ML estimates for known or invented materials.

ML-r2SCAN with HSE06's shift run on amorphous Mg₀.₀₉Te₀.₆₇S₀.₂₄ (remark: a learned potential made the glass; this method failed a lab check) finished: estimated Eg (Tauc) = 0.65 eV
ML-r2SCAN with HSE06's shift run on amorphous Ge₀.₅₁Sb₀.₀₄Se₀.₄₅ (remark: a learned potential made the glass; this method failed a lab check) finished: estimated Eg (Tauc) = 0.68 eV
ML-r2SCAN with HSE06's shift run on amorphous B₀.₇₂Nb₀.₂₈O₁.₇₈ (remark: a learned potential made the glass; this method failed a lab check) finished: estimated Eg (Tauc) = 4.62 eV
ML-r2SCAN with HSE06's shift run on amorphous As63Si12Te25 (remark: a learned potential made the glass; this method failed a lab check) finished: estimated Eg (Tauc) = 0.82 eV
ML-r2SCAN with HSE06's shift run on amorphous La₀.₆₃Ti₀.₃Si₀.₀₇O₁.₆₈₅ (remark: a learned potential made the glass; this method failed a lab check) finished: estimated Eg (Tauc) = 4.71 eV
ML-r2SCAN with HSE06's shift run on amorphous Sb61As8Te31 (remark: a learned potential made the glass; this method failed a lab check) finished: estimated Eg (Tauc) = 0.30 eV
ML-r2SCAN with HSE06's shift run on amorphous Si52Ca25Mg12B11 oxynitride with 28% N (remark: a learned potential made the glass; this method failed a lab check) finished: estimated Eg (Tauc) = 5.39 eV
ML-r2SCAN with HSE06's shift run on amorphous Al₀.₅₉Ti₀.₃₃Sr₀.₀₈O₁.₆₂₅ (remark: a learned potential made the glass; this method failed a lab check) finished: estimated Eg (Tauc) = 4.40 eV
ML-r2SCAN with HSE06's shift run on amorphous SiLuOxNy (Si:Lu = 97:3, O:N = 50:50) (remark: a learned potential made the glass; this method failed a lab check) finished: estimated Eg (Tauc) = 5.00 eV
ML-r2SCAN with HSE06's shift run on amorphous Hf38Si36Al26 oxide (remark: a learned potential made the glass; this method failed a lab check) finished: estimated Eg (Tauc) = 5.97 eV
ML-r2SCAN with HSE06's shift run on amorphous Si54Hf39Lu7 oxide (remark: a learned potential made the glass; this method failed a lab check) finished: estimated Eg (Tauc) = 6.08 eV
ML-r2SCAN with HSE06's shift run on amorphous ZnAlZrOxNy (Zn:Al:Zr = 48:32:20, O:N = 36:64) (remark: a learned potential made the glass; this method failed a lab check) finished: estimated Eg (Tauc) = 2.94 eV
ML-r2SCAN with HSE06's shift run on Ti₀.₆₄Ge₀.₂₂As₀.₁₄ glass (remark: a learned potential made the glass; this method failed a lab check) finished: estimated Eg (Tauc) = 2.90 eV
ML-r2SCAN with HSE06's shift run on amorphous B₀.₆₈Al₀.₂₃Si₀.₀₉O₁.₅₄₅ (remark: a learned potential made the glass; this method failed a lab check) finished: estimated Eg (Tauc) = 7.37 eV
ML-r2SCAN with HSE06's shift run on amorphous SiSrOxNy (Si:Sr = 56:44, O:N = 38:62) (remark: a learned potential made the glass; this method failed a lab check) finished: estimated Eg (Tauc) = 3.96 eV
ML-r2SCAN with HSE06's shift run on amorphous P–Te (25 at.% P and 75 at.% Te) (remark: a learned potential made the glass; this method failed a lab check) finished: estimated Eg (Tauc) = 0.55 eV
ML-r2SCAN with HSE06's shift run on amorphous Ti88Ba12 oxide (remark: a learned potential made the glass; this method failed a lab check) finished: estimated Eg (Tauc) = 4.11 eV
ML-r2SCAN with HSE06's shift run on amorphous Sn₀.₃₂Te₀.₅₄S₀.₁₄ (remark: a learned potential made the glass; this method failed a lab check) finished: estimated Eg (Tauc) = 0.38 eV
ML-r2SCAN with HSE06's shift run on amorphous Zr76Nb18Cr6 oxide (remark: a learned potential made the glass; this method failed a lab check) finished: estimated Eg (Tauc) = 4.30 eV
ML-r2SCAN with HSE06's shift run on amorphous AlZrHfYOxNy (Al:Zr:Hf:Y = 64:17:15:4, O:N = 54:46) (remark: a learned potential made the glass; this method failed a lab check) finished: estimated Eg (Tauc) = 3.76 eV
ML-r2SCAN with HSE06's shift run on amorphous Al₀.₄₉Y₀.₄Hf₀.₁₁O₁.₅₅₅ (remark: a learned potential made the glass; this method failed a lab check) finished: estimated Eg (Tauc) = 5.76 eV
ML-r2SCAN with HSE06's shift run on amorphous BAlSiLaOxNy (B:Al:Si:La = 40:39:14:7, O:N = 66:34) (remark: a learned potential made the glass; this method failed a lab check) finished: estimated Eg (Tauc) = 5.19 eV
ML-r2SCAN with HSE06's shift run on amorphous Hf24S55Te21 (remark: a learned potential made the glass; this method failed a lab check) finished: estimated Eg (Tauc) = 1.61 eV
ML-r2SCAN with HSE06's shift run on amorphous BiLaOxNy (Bi:La = 72:28, O:N = 85:15) (remark: a learned potential made the glass; this method failed a lab check) finished: estimated Eg (Tauc) = 2.72 eV